- K8HBr3Cl4 (R-3m): ML-HSE06 estimated energy band gap 4.77 eV
- Ca3Al2O6 (R3c): ML-HSE06 estimated energy band gap 5.51 eV
- Sr2ZrGeO6 (Pnma): ML-PBE0 estimated energy band gap 6.50 eV
- La35Y5In8Te32 (P63/mmc): ML-GW (G0W0 from r²SCAN) estimated energy band gap 0.22 eV
- Gd5Ge3O12N (P6_3/m): ML-HSE06 estimated energy band gap 3.86 eV
- K2ThS3 (C2/m): ML-HSE06 estimated energy band gap 3.94 eV
- Ca4SnAs4 (P-43n): ML-HSE06 estimated energy band gap 1.48 eV
- MoTeCl2O2F4 (Cm): ML-HSE06 estimated energy band gap 4.15 eV